I4/mmm In(110) contact on Fm-3m Rb2Te(111) by ML-r2SCAN+rVV10 with HSE06 band edges (remark: this method failed a lab check) → electron barrier 0.83 eV